In place of calculations or measurements, all entries below give a machine-learned model's estimate of what the named method would yield. Some random noise has been added.

Note on a layer of Pd(111) on a substrate of tugarinovite-type MoO2(-101) with 6.2 atoms/nm² of H sandwiched between them (remark: not checked against measurements): relaxed separation energy per unit area with estimated r2SCAN is 0.3 J/m².
Estimated HSE06 predicts the defect-defect binding energy for a pair of adjacent defects in SiGe, ordered as zinc blende (the real alloy is random) comprising Sc occupying one Ge site and the Na_i defect (remark: all defects neutral) to be 1.55 eV.
The estimated r2SCAN functional places the dopant segregation energy (positive if the dopant prefers the semiconductor interior to every interface site) for B at a site normally held by Si at the interface between amorphous Zr0.9Y0.1O1.95 and Si(001) (remark: an idealized interface; a learned potential made the glass) at -0.29 eV.
For the minimum segregation energy (interface minus semiconductor interior, at the most favourable site) for TaV2 (relaxed from COD 1527465) on Si(110) with interstitial Nb at the interface (remark: an idealized interface), the estimated r2SCAN value is about -2.37 eV.
Next is the In(101)/C-ended W2C(110) (ζ-Fe2N structure) stack with Cl at 0.44 monolayer coverage between the layers (remark: not checked against measurements), where estimated r2SCAN puts the film-substrate work of separation (including relaxation, with the impurity remaining on the surface where it is more stable) at about 0.29 J/m2.
For reference, the estimated HSE06 pair binding energy for the nearest-neighbour pair of Y occupying one Ti site and a single Na atom replacing Ti in tetragonal SrTiO3 (remark: all defects neutral) is -0.80 eV.
For an interstitial Ta atom and the C_Ge substitutional defect side by side in SiGe, ordered as zinc blende (the real alloy is random) (remark: all defects neutral), we find the estimated HSE06 pairwise binding energy to be 0.1 eV.
Q: What is the estimated HSE06 trapping energy (energy released when the neutral cluster binds one more neutral interstitial) for an extra B atom between lattice sites added to a complex of one vacancy and four Se on adjoining lattice sites in silicon? A: 2.7 eV.
Evaluating the segregation energy (energy change on moving the dopant from inside the semiconductor to its most stable interface site) for the amorphous Al0.7Ca0.3O1.35/SiGe3(001) heterointerface hosting interstitial vanadium (remark: an idealized interface; a learned potential made the glass) with estimated r2SCAN gives -3.28 eV.
When Cd(0001) on polar orthorhombic hafnia-type HfO2(110) with O at an areal density of 4.8 nm^-2 where the two meet (remark: this method failed a lab check: a work of adhesion's change between two substrates) is treated with estimated r2SCAN+rVV10, the work of adhesion (energy per area to part the interface into relaxed surfaces, leaving the impurity where the energy is lower) is 1.85 J/m2.
